Calculated results with some random noise added

| formula | symmetry | system | method | remark | result |
|---|---|---|---|---|---|
| HZO (HfZrO4) | #7 | silicon–tungsten defect pair (Si(Hf)–W(Hf)), ordered alloy structure | approximate HSE06 | - | transition level below conduction band (+3/+2) 4.74 eV |
| 4H-silicon carbide | - | carbon–nitrogen defect pair (C(i)–N(i)) | approximate HSE06 | N_i can rearrange into a lower defect | binding energy (positive if they attract) (Fermi level at the valence band's top) 2.01 eV |
| gallium antimonide (GaSb) | - | indium hopping between interstitial positions, q = +1 | approximate r2SCAN | - | migration barrier (in all three dimensions) 0.79 eV |
| diamond (carbon) | - | aluminum–aluminum defect pair (Al(C)–Al(C)) | approximate HSE06 | - | binding energy (positive if they attract) (Al_C(0) + Al_C(0) → Al_C–Al_C(0)) 2.98 eV |